Rough figures, taken from calculations and perturbed at random.

The (1+/0) donor level above the valence band obtained with approximate HSE for a Ti–H defect pair (Ti$_{\mathrm{Hf}}$–H$_{\mathrm{i}}$) in o-hafnium dioxide (Pca2$_{1}$) is 2.97 eV.
Approximate r²SCAN puts the (1+/0) donor level above the valence band for a Ba–Sn defect pair (Ba$_{\mathrm{Hf}}$–Sn$_{\mathrm{Hf}}$) in monoclinic hafnium dioxide (P2$_{1}$/c) (remark: the host may rearrange around Ba_Hf–Sn_Hf(+1); a lower state of Ba_Hf–Sn_Hf(+1) may be missing; the host may rearrange around Ba_Hf–Sn_Hf(0)) at -0.01 eV.
With exchange and correlation described by approximate HSE, the (2-/3-) triple acceptor level above the valence band for a F–Si defect pair (F$_{\mathrm{O}}$–Si$_{\mathrm{Hf}}$) in o-hafnium dioxide (Pca2$_{1}$) (remark: some electrons of F_O–Si_Hf(-2) may be the host's own; some electrons of F_O–Si_Hf(-3) may be the host's own) is about 5.56 eV.
With approximate HSE, the (1+/0) donor level above the valence band for a Hf–Li defect pair (Hf$_{\mathrm{Al}}$–Li$_{\mathrm{Al}}$) in aluminum nitride (AlN) is about 0.50 eV.
The (0/1-) acceptor level above the valence band obtained with approximate r²SCAN for a C–Zn defect pair (C$_{\mathrm{Si}}$–Zn$_{\mathrm{Si}}$) in silicon (Si) is about 0.34 eV.
[approximate r²SCAN] The (0/2-) transition level above the valence band for interstitial H next to interstitial H in HfSiO4 (I41/amd) is about 4.29 eV.
What does approximate r²SCAN give for the (1-/2-) double acceptor level above the valence band of a Zn–C defect pair (Zn$_{\mathrm{Si}}$–C$_{\mathrm{i}}$) in silicon (Si) (remark: Zn_Si–C_i can rearrange into a lower defect)? 1.3 eV.
The approximate r²SCAN value of the (1-/2-) double acceptor level above the valence band for Ga on Si's site next to Ga on Si's site in alpha-quartz SiO2 (P3221) is about 1.99 eV.
The approximate r²SCAN functional places the (0/1-) acceptor level above the valence band for Ga on Si's site next to Ga on Si's site in 4H-SiC (P63mc) at 0.70 eV.
